Estimated by a model fitted to DFT

Diffusion of oxygen-site nitrogen via oxygen vacancies in tetragonal zirconium dioxide (q = -1) was studied in ML-predicted r2SCAN, where its migration barrier equals 2.31 eV.
Within ML-predicted r2SCAN, Zr migration by the interstitial mechanism in SiC (P63mc) (4H, charge +2) is found to have a migration barrier of 2.41 eV.
Nitrogen diffusing interstitially in rhombohedral LAO (q = +3) was studied in ML-predicted r2SCAN, where its migration barrier equals 0.92 eV.
Diffusion of titanium-site chlorine via titanium vacancies in C54 titanium disilicide was studied in estimated r2SCAN, where its migration barrier equals 3.62 eV.
Within ML-predicted r2SCAN, manganese diffusing interstitially in wurtzite zinc(II) oxide (q = +1) is found to have a migration barrier of 0.71 eV.
Within estimated r2SCAN, phosphorus diffusing interstitially in rutile titania (q = -1) is found to have a migration barrier of 1.18 eV.